Read every value below as a machine-learned estimate of what the stated method would give, not as a calculation or measurement. Some random noise has been added.

Going by ML-r²SCAN, the bulk-to-interface transfer energy (dopant energy at the best interface site minus that in the semiconductor) for the hafnium interstitial at the interface of lanthanum on silicon(001) (remark: an idealized interface) should be -1.9 eV.
For reference, the ML-r2SCAN+rVV10 relaxed interfacial work of separation for the nickel monoaluminide (110)/yttrium fluoride (010) (β-YF3 type) stack with 13.3 atoms/nm² of oxygen between the layers (remark: this method failed a lab check: a work of adhesion's change between two substrates) is 1.03 J m⁻².
Modelling tin(100) in contact with dimolybdenum nitride (101) (anti-anatase type) across an interface containing chlorine at a coverage of 1.12 ML (remark: this method has passed no lab check, and failed one on pairs that react) with ML-r2SCAN+rVV10, one finds that the interfacial work of separation (both surfaces relaxed, impurity retained by the one that binds it more strongly) is 0.71 J m⁻².
The ML-r²SCAN result for the interface segregation energy of the Be_Si substitutional defect where Hf4CuSi4 meets silicon(110) (remark: an idealized interface) is about -2.2 eV.
With exchange and correlation described by ML-r²SCAN, the relaxed work of separation (cost per unit area of detaching the film, with the impurity on the more favourable face) for calcium(001)/scandium diboride (10-11) (aluminium diboride type) with 1.3e15 manganese atoms per square centimetre between film and substrate (remark: not checked against measurements) is 2.6 J m⁻².
What does ML-r2SCAN+rVV10 give for the separation energy per unit area (after relaxation, impurity kept on the side that minimizes the energy) of an interface holding boron at a coverage of 0.56 ML between molybdenum(110) and TiO2-terminated strontium titanate (001) (cubic perovskite type) (remark: this method failed a lab check: a work of adhesion's change between two substrates)? 2.8 J m⁻².
[ML-r²SCAN] The interfacial segregation energy (energy at the preferred interface site, taking the semiconductor interior as zero) for zirconium monogermanide (FeB type) on silicon(001) with the boron-on-Si substitution at the interface (remark: an idealized interface) is -0.9 eV.
Note that the ML-r²SCAN minimum segregation energy (interface minus semiconductor interior, at the most favourable site) for the nitrogen interstitial at the silicon(111) face beneath a layer of tin (remark: an idealized interface) is about -0.97 eV.
Estimated segregation energy (final minus initial energy as the dopant leaves the semiconductor interior for the best interface site) for phosphorus at a site normally held by Si at the plane of contact between dihafnium silicide and SiGe(001) (remark: an idealized interface) (ML-r²SCAN): -1.4 eV.
Checked the ML-HSE06 pairing energy (neutral pair from neutral constituents, positive if bound) for a pair made of Mg at the In position and Cl at the As position (Mg_In–Cl_As) in CuAu-I ordered In₀.₅Ga₀.₅As (P-4m2, ordered alloy) and got 1.8 eV.
If you need the binding energy Eb for neutral pair from neutral constituents (> 0 is attractive) for the Be(Si)–H(Ge) complex in zinc-blende Si0.5Ge0.5 (chemically ordered alloy), ML-HSE06 gives about 1.4 eV.
For reference, the ML-HSE06 full dissociation energy (cost of separating the cluster into a vacancy and individual dopants, all neutral) for a monovacancy with three Se and one As substituted in its first shell in Si is 9.9 eV.
If ML-r²SCAN is used for the Mo_i defect at the boundary between silicon(111) and a film of scandium monosilicide (remark: an idealized interface), the resulting segregation energy (energy change on moving the dopant from inside the semiconductor to its most stable interface site) is -2.16 eV.
